Neural-network predictions for possibly hypothetical materials (not simulated directly).

compound  space group  system  theory  four phonon percent of heat carrying phonons scattering
NiAlSe<sub>2</sub>  I2<sub>1</sub>2<sub>1</sub>2<sub>1</sub>  temperature: 300 K  ML-r2SCAN  11.2
Sr<sub>2</sub>ScSbO<sub>6</sub>  I4/m  temperature: 300 K  ML-r2SCAN  20.6
KLiSnSeS<sub>2</sub>  P2<sub>1</sub>/m  temperature: 300 K  ML-r2SCAN  16.6
Ge2SeS  Cm  at 300 K  ML-r²SCAN+rVV10  11.1
Mg<sub>2</sub>CdS<sub>3</sub>  Cc  temperature: 300 K  ML-r2SCAN  10.8
K<sub>2</sub>Ba<sub>3</sub>SbAs<sub>2</sub>IrO<sub>14</sub>  R-3  temperature: 300 K  ML-r2SCAN  15.7
Ca<sub>5</sub>MgO<sub>6</sub>  C2/m  temperature: 300 K  ML-r²SCAN+U  15.2
LiBa3IrO6  Cm  at 300 K  ML-r2SCAN  7.3
lithium monouranate  I4/mmm  temperature: 300 K  ML-r2SCAN  15.1
Y<sub>12</sub>NbO<sub>20</sub>  I23  temperature: 300 K  ML-r²SCAN+U  4.93
La<sub>2</sub>IrMnO<sub>6</sub>  P-43m  temperature: 300 K  ML-r²SCAN+U  8.8
Ca<sub>7</sub>Mg<sub>7</sub>CuNiO<sub>16</sub>  Cc  temperature: 300 K  ML-r²SCAN+U  11.4
Ba<sub>3</sub>LiSbMoO<sub>9</sub>  R-3c  temperature: 300 K  ML-r2SCAN  12.8
Gd3CuGeS7  P63  at 300 K  ML-r2SCAN  6.2
CaSb2NbO7  C2  at 300 K  ML-r2SCAN  19.1
HfZn<sub>6</sub>Ga<sub>2</sub>Ag<sub>2</sub>Sn<sub>8</sub>O<sub>29</sub>  Cc  temperature: 300 K  ML-r2SCAN  9.4
GaYO<sub>3</sub>  P6<sub>3</sub>/mmc  temperature: 300 K  ML-r²SCAN+U  5.09
Ac<sub>2</sub>TeH<sub>2</sub>Se  P6<sub>3</sub>/mmc  temperature: 300 K  ML-r2SCAN  10.3
Ge5TeS9  P-4  at 300 K  ML-r2SCAN  14.5
Ni<sub>4</sub>V<sub>2</sub>O<sub>9</sub>  P-3c1  temperature: 300 K  ML-r2SCAN  5.37
PmMg<sub>2</sub>VN<sub>4</sub>  Pmn2<sub>1</sub>  temperature: 300 K  ML-r2SCAN  3.50
Y<sub>6</sub>B<sub>2</sub>W<sub>3</sub>O<sub>21</sub>  C2/m  temperature: 300 K  ML-r2SCAN  6.2
rubidium tellurite  P2<sub>1</sub>/c  temperature: 300 K  ML-r2SCAN  21.0
SrCa<sub>5</sub>S<sub>6</sub>  C2/m  temperature: 300 K  ML-r2SCAN  7.3